compound; symmetry; case; method; remark; result
Mg3Rh2Ag2CdPt4; P-4m2; (210) surface; ML-r2SCAN+rVV10; -; vacuum work function 4.43 eV
Zr4Pt13Au3; #12; (20-1)-oriented surface; ML-RPBE; -; O adsorption energy (RPBE) 0.77 eV
CdTa–amorphous Al2O3 interface; -; -; ML-DFT-r2SCAN; a learned potential made the glass; unrelaxed Wad 0.74 J/m²
HgScAlSiO6; C2; -; ML-DFT-r2SCAN; -; mh 3.4 m₀
Mg (0001) on a Ti-terminated Ti2GaC (0001) substrate; -; -; ML-r2SCAN+rVV10; this method failed a lab check; work of separation W_sep 2.71 J/m²
C8H10CdClN5O2S2; #4; Li interstitial; an ML model of the study of a defect (r2SCAN, against HSE06's band edges, with one trapped carrier's self-interaction removed); further charges may be stable; E_form (mid-gap Fermi level, growth conditions favoring the defect) 1.14 eV
fcc silver; -; dilute Al solute; ML-DFT-r2SCAN; -; solution energy E_sol (elemental solute reference) -0.16 eV
Zr (10-10) on top of GaAs (100), fit 2; -; -; ML-r2SCAN+rVV10 with HSE06 band edges; this method failed a lab check; Ec − EF at the interface 0.82 eV
barium fluoride; #225; H interstitial, under the most favorable growth conditions for the defect; ML-r2SCAN with HSE06 band edges; further charges may be stable; E_form (EF at midgap) 1.40 eV
strontium squarate; #140; -; ML-DFT-r2SCAN; -; isotopically pure average lattice thermal conductivity at 300 K (r2SCAN, BTE) 4.1 W m-1 K-1
Os (0001) on a BeAl2O4 (100) substrate; -; -; ML-r2SCAN+rVV10 with HSE06 band edges; -; Ec − EF at the interface 5.38 eV
KAs3O5; #12; -; ML-DFT-r2SCAN; -; bulk modulus 23.7 GPa
Be2Zn4Si3Sn3N12; I-4; -; ML-r2SCANh; -; electronic contribution to the dielectric constant 5.21
K4PdGa3; #49; -; ML-DFT-r2SCAN; -; bare plasma frequency ωpl 2.07 eV
amorphous K35B32Si25Sr8 oxide; -; -; ML-r2SCAN+rVV10; a learned potential made the glass; ΔEf -2.68 eV atom⁻¹
La4BiAs3; #47; -; ML-r2SCAN+rVV10; -; bare plasma frequency ωpl 0.53 eV
BiLu2CrS6; #11; -; ML-r2SCAN+rVV10; -; estimated energy gap 1.10 eV
Y2SnSe4; C2/m; (100) surface; ML-r2SCAN+rVV10; -; valence band maximum below the vacuum level 4.96 eV
amorphous Si0.47Te0.47Ge0.06; -; -; ML-r2SCAN+rVV10; a learned potential made the glass; volumetric mass density 4.16 g/cc
amorphous S0.66Ga0.19Ge0.15; -; -; ML-r2SCAN+D3; a learned potential made the glass; formation energy E_f -0.42 eV atom⁻¹
Sm8Si4SnSeS5O15; #141; -; ML-r2SCANh; -; electronic contribution to the dielectric constant 4.77
V2Fe2Co; #63; -; ML-DFT-PBEsol; -; bulk resistivity at room temperature 29.3 μΩ·cm
cesium bismuth bromide perovskite; -; substitutional Sn on the Bi site; ML-r2SCAN+rVV10 with HSE06 band edges; further charges may be stable; acceptor level (−/0) above Ev 1.71 eV
orthorhombic indium vanadate; -; (112)-oriented surface, from the bulk band edges; ML-DFT-r2SCAN; -; valence band maximum below the vacuum level 8.32 eV